ML estimates for materials that may not exist:

When Sr2CaMg6Pd6 (P-3) is calculated with ML-r2SCAN, the longitudinal sound speed is 4.15 km/s.

We ran ML-r2SCAN on La2PdPtSi4 (Amm2) and found that its resistivity times mean free path along best axis is 14.1 ×10⁻¹⁶ Ω m².

When TaMnIrZn (I-4m2) is calculated with ML-r2SCAN, the largest spin moment within a sphere is 3.69 μB.

We ran ML-r2SCAN on a (3 1 -1)-oriented surface of Ba2Hf3O8 (C2/m) and found that its tensile surface stress averaged over directions is 0.64 N/m.

We ran ML-r2SCAN on Ca2Al7Fe2Ge39 (I4mm) and found that its reflectance (633 nm) is 53.4 %.

We ran ML-r2SCAN+rVV10 shifted to the HSE06 gap on CH4AgClN2Se (Pbca) and found that its birefringence at long wavelengths is 0.142.

We ran ML-r2SCAN+rVV10 on C-terminated W2C(110) covered by Co(0001) (remark: this method failed a lab check) and found that its work of adhesion (at most twice the metal's surface energy) is 3.55 J/m².

When Na2LaHoTe2O2 (Pmm2) is calculated with ML-r2SCAN, the vibrational free energy (298 K) is -22 meV/atom.